Within ML-r2SCAN+rVV10, Pnma HfSi(210) on F-43m InP(110) (remark: this method failed a lab check) is found to have a work of separation of 1.37 J/m². Within ML-r2SCAN with hybrid band edges, amorphous Hf₀.₅Zr₀.₅O₁.₄₅N₀.₃₆ on GaN (remark: a learned potential made the glass; this method failed a lab check) is found to have an electron barrier of 1.01 eV. Within ML-r2SCAN+rVV10, monoclinic Tl₂ZrSe₃ [P2₁/m] (remark: without LO-TO splitting) is found to have a highest zone-center phonon frequency of 223 cm-1. Within ML-HSE06, BaAg2GeSe3S [P21/c] is found to have an estimated band gap of 1.34 eV. monolayer arsenene on Ru(10-11) was studied in ML-r2SCAN+rVV10, where its unrelaxed work of separation equals 2.89 J/m². Within ML-r2SCAN+rVV10, amorphous W-Ba-Al-O-N (cation ratio W:Ba:Al = 54:36:10, N/(N+O) = 0.39) (remark: a learned potential made the glass) is found to have a formation energy of -2.11 eV/atom. monoclinic Ca₃USc₂P₆ [C2/m] was studied in ML-r2SCAN+rVV10, where its hole mass equals 1.25 m_e. tetragonal CsSeH (101) [I4/m] (from the bulk band edges) was studied in ML-r2SCAN+rVV10, where its ionization energy equals 4.55 eV. The (10-14) surface of SrMgPdZn [R3m] was studied in ML-r2SCAN, where its work function equals 3.12 eV. monoclinic CaNiPuS₃ [P2₁/m] was studied in ML-HSE06, where its estimated band gap equals 0.00 eV. Within ML-r2SCAN+rVV10, monoclinic In₂AlPS₃ (112) [Cm] is found to have an ionization energy of 6.09 eV. Within ML-r2SCAN+rVV10 with HSE06 band edges, Na on As's site in NaMg4As3 [R-3m] (in the growth that favours it most) (remark: further charges may be stable) is found to have a formation energy with Fermi level in mid gap of 1.78 eV. orthorhombic SrB₄ [Immm] was studied in ML-r2SCAN, where its phonon-limited resistivity at 300 K equals 25.6 μΩ cm. Ni(111) bonded to Li₂O(111) (antifluorite structure) was studied in ML-r2SCAN+rVV10 with HSE06 band edges, where its electron barrier equals 5.03 eV. Within ML-r2SCAN, rhombohedral Li₁₁V₃Zn₆S₁₆ [R3m] is found to have a bulk modulus of 52 GPa. cubic MgIn₂O₄ (111) [Fd-3m] (from the bulk band edges) was studied in ML-HSE06, where its ionization energy equals 5.89 eV. A pair of Pt_Cu and Cu_Pt antisite defects in tetragonal PdPt₆Cu [P4/mmm] (charge: 0) was studied in ML-r2SCAN, where its energy to exchange two nearby atoms equals 0.10 eV. Ba2GePN [P21/m] was studied in ML-r2SCAN+rVV10, where its bulk modulus equals 44.0 GPa. amorphous Si–N–O (45 at.% Si, 47 at.% N and 8 at.% O, mass density 2.881 g cm⁻³) was studied in ML-r2SCAN (remark: a learned potential made the glass), where its static dielectric constant equals 8.4. the ZrB₁₂/In₂AsP(110) interface was studied in ML-r2SCAN, where its interface energy equals 1.56 J/m². CsAgCuVTe4 [Pna21] was studied in ML-HSE06, where its estimated band gap equals 1.16 eV. tetragonal Hg₂SeS [P4₂/m] was studied in ML-HSE06, where its estimated band gap equals 1.18 eV. Within ML-r2SCAN, Pd3Ti on amorphous ZrO2 (remark: a learned potential made the glass; this method failed a lab check) is found to have an effective work function of 4.29 eV. Sc4As2PS [P2/m] was studied in ML-r2SCAN, quasi-harmonic to first order, where its mean linear thermal expansion at 300 K by r2SCAN equals 10.5 10⁻⁶/K.